According to ML-r2SCAN, ordered Li<sub>4</sub>Hf<sub>0.125</sub>Ti<sub>0.875</sub>O<sub>4</sub> (Cm) has a bandgap pressure coefficient α<sub>P</sub> of 10 meV/GPa.

At the ML-r2SCAN+rVV10 level, CuInP2Se6 (R-3) shows a bandgap pressure coefficient α<sub>P</sub> of 32 meV/GPa.

According to ML-r2SCAN, CaSm<sub>2</sub>SiN<sub>4</sub> (Cmcm) (remark: 4f levels left out) has a bandgap pressure coefficient α<sub>P</sub> of -11 meV/GPa.

At the ML-r2SCAN level, K<sub>3</sub>Al<sub>2</sub>P<sub>3</sub> (P2<sub>1</sub>/m) shows a bandgap pressure coefficient α<sub>P</sub> of 34 meV/GPa.

According to ML-r2SCAN, K<sub>6</sub>Mg<sub>5</sub>CdC<sub>12</sub>O<sub>15</sub> (Cc) has a bandgap pressure coefficient α<sub>P</sub> of 1 meV/GPa.

At the ML-r2SCAN+U level, EuTiF<sub>6</sub> (R-3) shows a bandgap pressure coefficient α<sub>P</sub> of -7 meV/GPa.

At the ML-r2SCAN+rVV10 level, cesium tetrachlorogallate (CsGaCl<sub>4</sub>) (Pnna) shows a bandgap pressure coefficient α<sub>P</sub> of 23 meV/GPa.

According to ML-r2SCAN+rVV10, Ba<sub>3</sub>AcSb<sub>3</sub> (Cc) has a bandgap pressure coefficient α<sub>P</sub> of -55 meV/GPa.